These calculated values have been blurred a little, so none is exact

baddeleyite-type HfO2, Sn_{Hf}–Ta_{Hf} pair by approximate HSE06 (remark: some electrons of Sn_Hf–Ta_Hf(-2) may be the host's own) → (-/2-) charge transition level above the VBM 4.94 eV
hafnon (HfSiO4), N_{O}–H_{i} pair by approximate HSE06 → (2+/0) charge transition level above the VBM 1.35 eV
4H-SiC (P63mc), B on Si's site next to Ga on Si's site by approximate HSE06 → (0/-) charge transition level above the VBM 0.55 eV
monoclinic ZrO2, F_{O}–Sr_{Zr} pair by approximate HSE06 (remark: the host may rearrange around F_O–Sr_Zr(+1)) → (+/-) charge transition level above the VBM 1.35 eV
C (Fd-3m), Sn on C's site next to Sn on C's site by approximate HSE06 (remark: Sn_C–Sn_C(0) may not be converged; Sn_C–Sn_C(-2) may not be converged) → (0/2-) charge transition level above the VBM 4.25 eV